Surrogate-model predictions

monoclinic HfO2, complex of a Cu_Hf substitution and an I_O substitution / ML-HSE06 (remark: shallow levels aren't counted) / transition level above valence band (+4/+2): 0.75 eV
rhombohedral LaAlO3, beryllium on the aluminum site next to titanium substituting for aluminum / estimated HSE06 (remark: shallow levels aren't counted) / thermodynamic charge transition level (+2/+1) from the valence band: 0.41 eV
zinc-blende GaAs, Mg in place of one Ga atom next to Mg substituting for Ga / ML-HSE06 (remark: shallow levels aren't counted) / thermodynamic -1/-2 level above the valence band: 0.27 eV
monoclinic ZrO2, complex of substitutional P on the O sublattice and the O vacancy / surrogate HSE06 (remark: shallow levels aren't counted) / thermodynamic charge transition level (+1/0) from the valence band: 4.27 eV
HfZrO4 (Pc), P on Zr's site next to a vacancy of O, an ordered alloy / surrogate HSE06 (remark: shallow levels aren't counted) / ε(-2/-3) referenced to the valence band edge: 4.94 eV
CaF2 (Fm-3m), Ca vacancy beside Be on the Ca site / ML-estimated HSE06 (remark: shallow levels aren't counted) / transition level for -1/-2 relative to the VBM: 2.28 eV
2H-WSe2, Ag on W's site next to interstitial K / ML-HSE06 (remark: shallow levels aren't counted) / thermodynamic charge transition level (+1/0) from the valence band: 0.12 eV
wurtzite AlN, Cd_Al substitution next to interstitial Cl / ML-HSE06 (remark: shallow levels aren't counted) / thermodynamic charge transition level (0/-1) from the valence band: 3.69 eV
4H-SiC, interstitial Na atom immediately neighbouring a single Si interstitial / estimated HSE06 (remark: shallow levels aren't counted) / +3/+2 level relative to the VBM: 1.36 eV
zinc-blende SiGe (F-43m), complex formed by vanadium on the Ge site and Zn on the Si site, long-range-ordered alloy / ML-hybrid DFT (HSE06) (remark: shallow levels aren't counted) / (0/-) acceptor level above the valence band: 0.11 eV
cubic scandium oxide, vanadium interstitial neighboring substitutional barium on the scandium site / ML-HSE06 hybrid DFT (remark: shallow levels aren't counted) / acceptor level (0/-) above Ev: 4.87 eV
zinc-blende InP, Ga in place of one P atom beside a Be atom occupying an In site / ML-predicted HSE06 (remark: shallow levels aren't counted) / transition level for +1/0 relative to the VBM: 0.46 eV